Machine-learning estimates for real and hypothetical materials:

According to ML-RPBE, the (131) facet of hafnium boride (Hf2B3) (Cmcm, #63) has a N adsorption energy (RPBE) of -1.99 eV.
According to ML-RPBE, the (100) facet of SrZn2AsN (C2/m, #12) has a N adsorption energy (RPBE) of 1.45 eV.